trigonal CoMg₂K₃F₉ (space group P3̄m1)
functional: ML-HSE06
estimated band gap: 5.3 eV

tetragonal Ba₄SiP₄ (space group P4₂/nmc)
functional: ML-HSE06
estimated band gap: 1.0 eV